Surrogate-model predictions

## zinc-blende AlAs, interstitially diffusing Pd in the +2 charge state
estimated HSE06 results
rate-limiting migration barrier: 0.86 eV

## BAs, Sb_i carrying total charge +3, zinc-blende
surrogate HSE06 results
migration enthalpy: 2.65 eV

## Ge (Fd-3m), interstitial Ru in the +1 charge state, diamond-cubic
estimated r2SCAN results
migration barrier: 0.53 eV

## WSe2 (P63/mmc), vanadium migration by the interstitial mechanism, bulk 2H, charge 0
surrogate HSE06 hybrid DFT results
migration barrier: 1.35 eV

## InGaAs2 (P-4m2), Li migration by the interstitial mechanism, ordered zinc-blende, charge +1
ML-estimated r2SCAN results
kinetic barrier to long-range diffusion: 0.44 eV

## bulk 2H-MoS2, H_int with charge +1
ML-predicted r2SCAN results
migration barrier: 0.37 eV

## zinc-blende ZnTe, interstitial Mn [+2]
ML-r2SCAN results
hopping barrier for long-range diffusion: 0.67 eV

## C (Fd-3m), Ag in interstitial configuration carrying total charge +1, diamond-cubic
surrogate r2SCAN results
diffusion barrier: 2.33 eV

## CaF2 (Fm-3m), interstitial Mo atoms [+3], fluorite-type
ML-predicted r2SCAN results
migration barrier: 2.51 eV

## θ-Al2O3, -2 state of substitutional W on the Al sublattice diffusing with a Al vacancy
surrogate r2SCAN results
migration enthalpy: 2.94 eV

## crystalline InGaZnO4, with Ga and Zn ordered in rows, +1 state of interstitial Mn
ML-predicted HSE06 results
migration barrier: 0.6 eV

## SiC, F on Si moving with a neighbouring V_Si [0], 3C
ML-estimated r2SCAN results
migration energy: 6.29 eV